Predictions of a model fitted to DFT for known or invented materials (not calculations).

We ran ML-r²SCAN+rVV10 with HSE06 band edges on a film of Rh (111) on ZnGeO₃ (0001), fit 2 (remark: this method failed a lab check) and found that its Schottky barrier Φn is 1.30 eV.
When Si₀.₂₅Ge₀.₇₅/Si₀.₇₁₈₇₅Ge₀.₂₈₁₂₅, coherently strained to (110)-oriented Si₀.₆₂₅Ge₀.₃₇₅ is calculated with ML-HSE06 with spin–orbit coupling (remark: this method failed a lab check), the electron barrier from Si₀.₂₅Ge₀.₇₅ into Si₀.₇₁₈₇₅Ge₀.₂₈₁₂₅ is -0.17 eV.
We ran ML-r²SCAN on 66SiO₂·34PbO glass (remark: a learned potential made the glass) and found that its static relative permittivity is 8.6.
When Hf₃VFe₈B₁₆ (#38) is calculated with ML-r²SCAN, the estimated band gap is 0.00 eV.
We ran ML-r²SCAN on Al and Zr on each other's sites in Zr2AlC (P63/mmc) (charge: 0) and found that its swap energy ΔE_swap for two nearby atoms is 3.37 eV.
When a (001)-oriented surface of InTe (#12) (from the bulk band edges) is calculated with ML-r²SCAN+rVV10, the ionisation energy is 5.03 eV.
We ran ML-r²SCAN+rVV10 with HSE06 band edges on the SnO₂ (110)/CoAl (110) interface and found that its Schottky barrier Φn is -0.31 eV.
We ran ML-r²SCAN on Sc₃Mg₂VS₈ (#166) and found that its valence-band hole effective mass is 5.7 m_0.
We ran ML-r²SCAN on Zr3AlGe2 (P63/mmc) and found that its average linear thermal expansion coefficient at 300 K is 9.0 ×10⁻⁶ K⁻¹.
We ran ML-r²SCAN+rVV10 on amorphous Hf38Zr34Sr15Si13 oxynitride with 54% N (remark: a learned potential made the glass) and found that its Young's modulus is 128 GPa.
We ran an ML model of the study of adsorption in HSE06+D4 (starting from r²SCAN's structures) on a (100)-oriented surface of Ca₂PdO₄ (#14) and found that its ΔE_ads(CO) at the HSE06-D4 level is -1.12 eV.
When monolayer HfS2 on Re(0001) is calculated with ML-r²SCAN+rVV10, the unrelaxed work of separation W_sep is 1.43 J m-2.
We ran ML-r²SCAN+rVV10 on Bi₂Se₃ monolayer on a Tl (0001) electrode and found that its unrelaxed work of separation W_sep is 0.52 J m-2.
We ran ML-r²SCAN on Zr₆IrZn (#148) and found that its enthalpy of formation is -0.29 eV atom⁻¹.
When NaAgO (I4/mmm) is calculated with ML-r²SCAN, the ε∞ is 4.13.
We ran ML-r²SCAN+rVV10 on a (0001)-oriented surface of HfP₂S₆ (#146) and found that its ionisation energy is 6.69 eV.
We ran ML-r²SCAN on CsInH₄ (#141) and found that its electron effective mass is 0.64 m_0.
We ran ML-r²SCAN+rVV10 on the Ti-terminated Ti₂GaC (0001)/Ni (001) interface (remark: this method failed a lab check) and found that its work of separation (WoS) is 5.56 J m-2.
When the (11-2) surface of KRbCo2S4O16 (P-1) is calculated with ML-r²SCAN, the ionisation energy is 7.49 eV.
When Sc₆Si₂TeSe₃ (#12) is calculated with ML-r²SCAN, the free-carrier plasma frequency is 3.35 eV.
When a film of Ti₃O (0001) on hexagonal MoTe₂ (0001) is calculated with ML-r²SCAN+rVV10 with HSE06 band edges (remark: this method failed a lab check), the Schottky barrier Φn is 0.38 eV.
We ran ML-r²SCAN+rVV10 on Rb₂HgCd₂Te₄ (#46) and found that its shear modulus μ is 9.6 GPa.
We ran ML-r²SCAN with HSE06 band edges on a VNi₂Ga/diamond (111) Schottky contact (remark: this method failed a lab check) and found that its Schottky barrier Φn is 4.08 eV.
We ran ML-r²SCAN+rVV10 on Na₃V₂Ag₃Te₈ (#10) and found that its shear modulus μ is 6.9 GPa.
When an Y₃Ge₅ (011)/rhombohedral MoS₂ (0001) junction is calculated with ML-r²SCAN+rVV10 (remark: this method failed a lab check), the work of interfacial separation is 0.53 J m-2.
When La(SO₄)₂·2H₂O (#14) is calculated with ML-r²SCAN+rVV10, the valence-band hole effective mass is 16.8 m_0.
When GeSe monolayer on a Fe (110) electrode is calculated with ML-r²SCAN+rVV10, the unrelaxed work of separation W_sep is 3.29 J m-2.
We ran ML-r²SCAN on dilute-limit Si incorporation in face-centered cubic Zn and found that its enthalpy of solution from the pure element is 0.87 eV.
We ran ML-PBE0 on Hf₂ZrSnO₈ (#2) (remark: without LO-TO splitting) and found that its ω_max(Γ) is 781 cm⁻¹.
We ran ML-r²SCAN on B₄MoO₈ (#63) and found that its shear modulus μ is 154 GPa.
When a (111)-oriented surface of ScGaAl₂ (#123) is calculated with ML-r²SCAN, the workfunction is 4.32 eV.
We ran ML-r²SCAN on CaSc₂Ga₆ (#71) and found that its K0 is 71 GPa.